At the ML-r2SCAN+U level, BiLaO3 (space group Pm-3m) shows a hole DOS effective mass of 2.51 m_0.